All results below come from a machine-learned surrogate that estimates what the named method would give; none is a calculation or measurement. Some random noise has been added.

The ML-predicted r2SCAN functional places the segregation energy (minimum dopant energy over interface sites minus its energy within the semiconductor) for an interstitial O atom at the interface of Si(100) with an overlayer of a-Y0.8Al0.2O1.5 (remark: an idealized interface; a learned potential made the glass) at -1.7 eV.
At the ML-predicted r2SCAN level, the dopant segregation energy (positive if the dopant prefers the semiconductor interior to every interface site) for an interstitial Mn atom at the buried interface of Zr5Ge3-covered Si(100) (remark: an idealized interface) is -2.6 eV.
Method: ML-predicted r2SCAN; property: minimum segregation energy (interface minus semiconductor interior, at the most favourable site); structure: C on the Ge sublattice at the Ni2Ga3 (relaxed from COD 7221118)/Ge(100) interface (remark: an idealized interface); value: about -0.3 eV.
In the ML-predicted HSE06 description of Ca on Ge's site next to interstitial Ru in zinc-blende SiGe (F-43m, an ordered alloy), the pair binding energy for neutral pair from neutral constituents (energy released on pairing) is 2.6 eV.
Using ML-predicted HSE06, we find that the complex binding energy (energy released on pairing) for neutral pair from neutral constituents for a vacancy of As next to P on B's site in cubic BAs (F-43m) is 4.2 eV.
The ML-predicted r2SCAN value of the segregation energy (minimum dopant energy over interface sites minus its energy within the semiconductor) for a single B atom replacing Ge at the Ge(110) face beneath a layer of Co (remark: an idealized interface) is -1.22 eV.
Property: interface segregation energy (referenced to the dopant inside the semiconductor, negative if the best interface site attracts it); system: substitutional N at the interface of Si(110) with an overlayer of Pt3In (remark: an idealized interface); ML-predicted r2SCAN value: -3.0 eV.
In ML-predicted HSE06, the complex binding energy (neutral defects, positive = bound) associated with La$_\text{In}$-Co$_\text{In}$ in bixbyite In$_2$O$_3$ is about 0.00 eV.
The predicted interfacial segregation energy for an interface between HfNi2Si2 and Si(100) containing As at a site normally held by Si (remark: an idealized interface), using ML-predicted r2SCAN, is -0.5 eV.
Property: binding energy (positive if they attract) (between neutral defects); system: the F_O-Mo_i associate in tetragonal SrTiO3 (I4/mcm); ML-predicted HSE06 value: about 0.0 eV.
The table lists the ML-predicted r2SCAN+rVV10 work of separation for the interface between Co(0001) and TiC(110) (rock salt type) containing 3.8e14 Zr atoms per square centimetre (remark: this method has passed no lab check, and failed one on pairs that react) as 4.1 J m-2.
For reference, the ML-predicted r2SCAN bulk-to-interface segregation energy for the Zr_i defect at the junction of Ca5Ge3 and Si(110) (remark: an idealized interface) is about -1.1 eV.
